ML-r2SCAN meta-GGA gives Au1 La1 Y4 in P4/mmm, tetragonal an interband ε2 (5 eV) of 4.61.
ML-r2SCAN meta-GGA predicts that As1 P4 S3 Y8 in R-3m, rhombohedral has an interband ε2 (5 eV) of 7.25.
ML-r2SCAN meta-GGA predicts that Ba2 Hf3 Zn5 in I-42m, tetragonal has an interband ε2 (5 eV) of 5.57.
ML-r2SCAN meta-GGA gives Zn2CoRh2 in P31m an interband ε2 (5 eV) of 6.36.